Formula & Symmetry & Case & Functional & Remark & Result \\
\hline
amorphous Al33Te67 & - & - & ML-r2SCAN with HSE06's shift & a learned potential made the glass; this method failed a lab check & estimated optical band gap (Tauc) 1.26 eV \\
W2Se3S & P-6m2 & neutral W vacancy, W-rich & ML-r2SCAN+rVV10 & - & defect formation energy 5.48 eV \\
LiCa3B4C5N5 & P2 & - & ML-DFT (r2SCAN) & - & E$_f$ -0.89 eV atom⁻¹ \\
double-layer TaReTe$_4$ & - & - & ML-r2SCAN+rVV10 & this method failed a lab check & ideal work of separation 0.347 J/m2 \\
K$_2$PrDy$_3$InSbS$_{10}$ & C2/c & - & ML-DFT (LDA) & - & E$_f$ -1.68 eV atom⁻¹ \\
Al0.5Ga0.5As0.3125P0.6875/Hg0.375Zn0.625S0.5Se0.5 on GaAs(001) & - & - & ML-HSE06 with spin–orbit coupling & this method failed a lab check & valence band discontinuity ΔE$_v$ (positive if higher in Al$_{0.5}$Ga$_{0.5}$As$_{0.3125}$P$_{0.6875}$) 0.34 eV \\
VS$_2$/1L HfSe$_2$ contact & - & - & ML-r2SCAN+rVV10 with HSE06 band edges & this method failed a lab check & φ$_{Bn}$ 0.77 eV \\
VFe$_2$Pt$_2$Cl$_{16}$ & P-1 & - & ML-r2SCAN+U+rVV10 & - & hole effective mass 14.7 m_0 \\
Nb2Te3Se8 & Pbam & - & ML-DFT (r2SCAN) & without LO-TO splitting & highest-frequency Γ mode without LO–TO splitting 269 1/cm \\
La$_7$CrGa$_{21}$O$_{45}$ & P1 & - & ML-r2SCAN+rVV10 & - & estimated E$_{gap}$ 1.51 eV \\
TiN(100)/Ca$_3$AsN(100) & - & - & ML-r2SCAN+rVV10 with HSE06 band edges & this method failed a lab check & φ$_{Bn}$ 1.18 eV \\
CsSrNp2O7 & P4/mmm & - & ML-DFT (r2SCAN) & - & hole effective mass 6.3 m_0 \\